Estimates for ideal, clean interfaces

TiAl$_3$(112) with a Co$_2$AlSi$_2$(01$\bar{1}$1) overlayer
functional: ML-predicted r²SCAN+rVV10
interfacial work of separation: 2.86 J m⁻²

ZnSe$_2$(110) with a hexagonal Co(0001) overlayer
functional: ML-predicted r²SCAN+rVV10
remark: this method failed a lab check: work of separation
interfacial work of separation: 2.11 J m⁻²

Cu(111) deposited on Y$_2$Si$_2$O$_7$(110)
functional: ML-predicted r²SCAN+rVV10
remark: this method failed a lab check: a work of adhesion's change between two substrates
interfacial work of separation: 0.96 J m⁻²

Fm-3m Ag(111) on P63/mcm Sc5Si3(0001)
functional: ML-predicted r²SCAN+rVV10
interfacial work of separation: 2.22 J m⁻²

Al(001) deposited on Si-ended V$_3$Si(111)
functional: ML-predicted r²SCAN+rVV10
remark: this method has passed no lab check, and failed one on pairs that react
interfacial work of separation: 3.15 J m⁻²

MnF$_2$(101) with a PtCoO$_2$(0001) overlayer
functional: ML-predicted r²SCAN+rVV10
remark: this method failed a lab check: work of separation
interfacial work of separation: 2.13 J m⁻²

Cs$_2$ZrCl$_6$(100) with a SbI$_3$(10$\bar{1}$1) overlayer
functional: ML-predicted r²SCAN+rVV10
interfacial work of separation: 0.2 J m⁻²

Cd(0001) on PtSi(111) (MnP structure)
functional: ML-predicted r²SCAN+rVV10
remark: this method has passed no lab check, and failed one on pairs that react
interfacial work of separation: 1.66 J m⁻²

K$_2$SiF$_6$(111) with a SnO$_2$(101) overlayer
functional: ML-predicted r²SCAN+rVV10
interfacial work of separation: 0.4 J m⁻²

CoAl(110) deposited on HfSiO$_4$(100)
functional: ML-predicted r²SCAN+rVV10
remark: this method failed a lab check: a work of adhesion's change between two substrates
interfacial work of separation: 0.92 J m⁻²

Pd$_4$S(100) with a V$_3$B$_2$(100) overlayer
functional: ML-predicted r²SCAN+rVV10
interfacial work of separation: 4.67 J m⁻²

CuSe$_2$(101) with a TiB(001) overlayer
functional: ML-predicted r²SCAN+rVV10
interfacial work of separation: 3.9 J m⁻²

LiTl(100) with a ScNi$_2$(111) overlayer
functional: ML-predicted r²SCAN+rVV10
interfacial work of separation: 2.16 J m⁻²

orthorhombic perovskite BaTiO$_3$(010) with a NbIr(110) overlayer
functional: ML-predicted r²SCAN+rVV10
remark: this method failed a lab check: work of separation
interfacial work of separation: 1.87 J m⁻²

BeSe(111)A with an Os(0001) overlayer
functional: ML-predicted r²SCAN+rVV10
remark: this method failed a lab check: work of separation
interfacial work of separation: 1.97 J m⁻²

ZnGa$_2$O$_4$(100) with an InGaO$_3$(11$\bar{2}$0) overlayer
functional: ML-predicted r²SCAN+rVV10
interfacial work of separation: 2.45 J m⁻²

SiC$_2$N$_4$(100) with a Ca$_4$Bi$_2$O(001) overlayer
functional: ML-predicted r²SCAN+rVV10
interfacial work of separation: 0.83 J m⁻²

trigonal GeO$_2$(10$\bar{1}$0) with a NbGa$_3$(101) overlayer
functional: ML-predicted r²SCAN+rVV10
remark: this method failed a lab check: work of separation
interfacial work of separation: 2.47 J m⁻²

ZnGeAs$_2$(100) with a Fe$_3$Al(100) overlayer
functional: ML-predicted r²SCAN+rVV10
remark: this method failed a lab check: work of separation
interfacial work of separation: 2.46 J m⁻²

GdScO$_3$(110) with a GaP(110) overlayer
functional: ML-predicted r²SCAN+rVV10
interfacial work of separation: 0.99 J m⁻²

Ba$_2$NF(01$\bar{1}$2) with a BAs(111)A overlayer
functional: ML-predicted r²SCAN+rVV10
interfacial work of separation: 0.53 J m⁻²

MgO$_2$H$_2$(0001) with a K$_2$SiF$_6$(111) overlayer
functional: ML-predicted r²SCAN+rVV10
interfacial work of separation: 0.41 J m⁻²

KLaTe$_2$(10$\bar{1}$4) with a NiSb(0001) overlayer
functional: ML-predicted r²SCAN+rVV10
remark: this method failed a lab check: work of separation
interfacial work of separation: 1.34 J m⁻²

P63/mcm Zr5Si3(10-10) on P63/m Si3N4(10-10)
functional: ML-predicted r²SCAN+rVV10
remark: this method failed a lab check: work of separation
interfacial work of separation: 4.05 J m⁻²

PdCu$_3$(100) with a Gd$_2$BiO$_2$(101) overlayer
functional: ML-predicted r²SCAN+rVV10
interfacial work of separation: 1.66 J m⁻²

Ru(0001) deposited on BeO(10$\bar{1}$0)
functional: ML-predicted r²SCAN+rVV10
remark: this method failed a lab check: a work of adhesion's change between two substrates
interfacial work of separation: 0.9 J m⁻²

RhTe(10$\bar{1}$1) with an YGe(010) overlayer
functional: ML-predicted r²SCAN+rVV10
interfacial work of separation: 2.24 J m⁻²

HfSi$_2$(010) with a Ta$_2$GaC(0001) overlayer
functional: ML-predicted r²SCAN+rVV10
interfacial work of separation: 5.15 J m⁻²

FeB(210) with a Ni$_3$S$_2$(10$\bar{1}$1) overlayer
functional: ML-predicted r²SCAN+rVV10
interfacial work of separation: 2.09 J m⁻²

MgB$_4$(100) with a Cu$_3$Al(100) overlayer
functional: ML-predicted r²SCAN+rVV10
remark: this method failed a lab check: work of separation
interfacial work of separation: 1.8 J m⁻²

CuGaSe$_2$(110) with a Cu$_3$TaSe$_4$(110) overlayer
functional: ML-predicted r²SCAN+rVV10
interfacial work of separation: 0.65 J m⁻²

Ibam Ti6Ge5(010) on Fm-3m K2Se(110)
functional: ML-predicted r²SCAN+rVV10
remark: this method failed a lab check: work of separation
interfacial work of separation: 0.97 J m⁻²